Estimates, from a fitted model

Columns: ML-estimated band gap [electronvolts]; ML-estimated polycrystalline bulk modulus [GPa]; ML-estimated formation enthalpy [eV atom⁻¹]
Cd2CrO5 is 2.28 70 -1.56
BaLa1.89Sc0.11MnSe5 (space group I4/mcm) is 1.59 51 -1.95
Nb0.01Ta0.99S3 (space group C2/m) is 0.69 46.3 -0.97
CsCuSe4Tb2 is 1.57 47.1 -1.72
Ga0.2In0.8Sb is 0.24 48.6 -0.15
Al2Bi2Cl8Na2Se3 is 2.18 22.3 -1.35
Cu2K3La3S6Te2 is 1.71 38.7 -1.63
AgBiCl6Li2 is 2.96 28.4 -1.33
SnSe0.99Sb0.01 is 0.88 33.0 -0.44
Sn0.04TePb0.96 is 0.26 41.2 -0.36
Cs14Se15Si4 is 2.95 14.7 -1.30
AlBa3InN4 is 1.83 77 -0.88
Yb0.92Eu0.08S (space group Fm-3m) is 1.13 68 -2.40
CLa2S5 (space group C2/c) is 2.87 56 -1.62
yttrium zirconate (Y2Zr2O7) is 4.80 167 -3.84
HI2La is 4.17 25.9 -1.56